Estimates for ideal, clean interfaces

- MoSe₂(0001)/BiInO₃(100): ML-predicted r²SCAN+rVV10 work of separation (WoS) 0.39 J/m²
- Bi₂Te₃(0001)/Sn₂S₃(001): ML-predicted r²SCAN+rVV10 work of separation (WoS) 0.23 J/m²
- Ag(100)/Fe₃Al(110): ML-predicted r²SCAN+rVV10 work of separation (WoS) 2.78 J/m²
- Pt₂Si₃(101̄0)/SnF₄(001): ML-predicted r²SCAN+rVV10 (remark: this method failed a lab check: work of separation) work of separation (WoS) 1.18 J/m²